Neural-network predictions for known or invented materials.

We ran ML-G0W0 with spin-orbit coupling on Zn5Te4Se (P3m1, #156) and found that its estimated band gap is 1.65 eV.
When the barium thorium chloride Ba2ThCl8 (Immm, #71) is calculated with ML-hybrid DFT (HSE06), the estimated band gap is 5.38 eV.
When the strontium magnesium zinc oxide Sr3Mg2Zn4O9 (P1, #1) is calculated with ML-hybrid DFT (HSE06), the estimated band gap is 3.72 eV.
We ran ML-HSE06+D3 on CuFeGaCrO5 (P1, #1) and found that its estimated band gap is 2.07 eV.
When SrMgOF2 (C2, #5) is calculated with ML-hybrid DFT (HSE06), the estimated band gap is 5.57 eV.
When Zn2InPS2 (Pca2_1, #29) is calculated with ML-GW (G₀W₀@r2SCAN), the estimated band gap is 2.65 eV.
We ran ML-hybrid DFT (HSE06) on RuBr3I (Cc, #9) and found that its estimated band gap is 1.14 eV.
We ran ML-hybrid DFT (HSE06) on the plutonium iron oxide Pu2Fe3O7 (P6_3/mmc, #194) and found that its estimated band gap is 1.28 eV.
We ran ML-hybrid DFT (HSE06) on CuLaCOCl4 (P-1) and found that its estimated band gap is 4.88 eV.
When the yttrium silver magnesium telluride YAgMgTe3 (P2_1/m, #11) is calculated with ML-G0W0 with spin-orbit coupling, the estimated band gap is 1.28 eV.
We ran ML-hybrid DFT (HSE06) on HoErLuYO6 (Ibca, #73) (remark: 4f levels left out) and found that its estimated band gap is 5.61 eV.
When Rb2Mn2(SO4)3 (P2_13, #198) is calculated with ML-hybrid DFT (HSE06), the estimated band gap is 5.94 eV.